A fitted model's guesses (not calculations):

ML-DFT-r2SCAN gives MnCoAlB2 (#38) an imaginary part of the interband dielectric function at 0.75 eV of 26.